K in the Pt matrix (T = 750 K) by ML-r²SCAN -> free energy of segregation to grain boundaries -1.3 eV
Se in the Ir matrix (T = 400 K) by ML-r²SCAN -> free energy of segregation to grain boundaries -1.5 eV
Ca in the Pt matrix (T = 600 K) by ML-r²SCAN -> free energy of segregation to grain boundaries -0.8 eV
chromium in hexagonal close-packed cobalt at 500 K by ML-r²SCAN -> free energy of segregation to grain boundaries -0.2 eV
C in Ir at 800 K by ML-r²SCAN -> free energy of segregation to grain boundaries -1.2 eV
N in Cu at 400 K by ML-r²SCAN -> free energy of segregation to grain boundaries -0.7 eV
Zr in the Ni matrix (T = 500 K) by ML-r²SCAN -> free energy of segregation to grain boundaries -1.2 eV
Ti in the Cu matrix (T = 400 K) by ML-r²SCAN -> free energy of segregation to grain boundaries -0.5 eV
Pt in the Al matrix (T = 400 K) by ML-r²SCAN -> free energy of segregation to grain boundaries -0.6 eV
K in Pd at 900 K by ML-r²SCAN -> free energy of segregation to grain boundaries -0.9 eV
Os in W at 550 K by ML-r²SCAN -> free energy of segregation to grain boundaries -1.2 eV
F in the Ag matrix (T = 400 K) by ML-r²SCAN -> free energy of segregation to grain boundaries -0.7 eV
Ti in the Cu matrix (T = 700 K) by ML-r²SCAN -> free energy of segregation to grain boundaries -0.4 eV
Cr in the Cu matrix (T = 850 K) by ML-r²SCAN -> free energy of segregation to grain boundaries -0.3 eV
B in the Al matrix (T = 700 K) by ML-r²SCAN -> free energy of segregation to grain boundaries -0.8 eV
Ga in the Ag matrix (T = 900 K) by ML-r²SCAN -> free energy of segregation to grain boundaries -0.2 eV
In in Ag at 450 K by ML-r²SCAN -> free energy of segregation to grain boundaries -0.1 eV
F in the Al matrix (T = 500 K) by ML-r²SCAN -> free energy of segregation to grain boundaries -0.8 eV
ruthenium in hexagonal close-packed cobalt at 900 K by ML-r²SCAN -> free energy of segregation to grain boundaries -0.2 eV
W in Pd at 550 K by ML-r²SCAN -> free energy of segregation to grain boundaries -0.2 eV
Tc in the Al matrix (T = 600 K) by ML-r²SCAN -> free energy of segregation to grain boundaries -0.3 eV
I in the Ta matrix (T = 450 K) by ML-r²SCAN -> free energy of segregation to grain boundaries -1.3 eV
Ti in the Cu matrix (T = 750 K) by ML-r²SCAN -> free energy of segregation to grain boundaries -0.4 eV
Ba in Ta at 550 K by ML-r²SCAN -> free energy of segregation to grain boundaries -1.7 eV
In in Cu at 900 K by ML-r²SCAN -> free energy of segregation to grain boundaries -0.5 eV
Bi in the Co matrix (T = 550 K) by ML-r²SCAN -> free energy of segregation to grain boundaries -1.1 eV
Zr in the Ag matrix (T = 650 K) by ML-r²SCAN -> free energy of segregation to grain boundaries -0.1 eV
W in the Pd matrix (T = 800 K) by ML-r²SCAN -> free energy of segregation to grain boundaries -0.1 eV
Bi in Pd at 750 K by ML-r²SCAN -> free energy of segregation to grain boundaries -0.4 eV
Cl in Al at 700 K by ML-r²SCAN -> free energy of segregation to grain boundaries -1.4 eV
Hg in the Cu matrix (T = 500 K) by ML-r²SCAN -> free energy of segregation to grain boundaries -0.5 eV
Rh in the Pt matrix (T = 400 K) by ML-r²SCAN -> free energy of segregation to grain boundaries 0.1 eV